Estimates, from a fitted model

Columns: ML-estimated Young's modulus [GPa]; ML-estimated Debye temperature [kelvins]; ML-estimated thermal conductivity [W/(m K)]
Ti2SiP4O16 | 120 560 3.75
Ca4BaAg2N4 | 87 310 1.88
Re7V | 400 350 22.4
Au0.92Cu0.08 | 84 170 215
V1.92NiRh0.08Au | 196 340 7.3
Al0.8Co6.27Mn0.05W0.88 | 268 460 20.1
MoFe2As4 | 178 360 4.16
P0.1As0.9 | 63 250 3.73
Au3Ba5 | 21.5 110 0.71
V2Ge0.48P0.52C | 311 630 25.9
Ti1.2Ni2Sn1.8 | 155 340 3.51
Mg2.97Y0.03Sb2 | 40.3 230 1.58
Ni6CrMo | 257 450 20.5
Hf3P | 188 250 3.21
MgSi2 | 80 460 15.0
Zn2Co12As7 | 170 360 1.98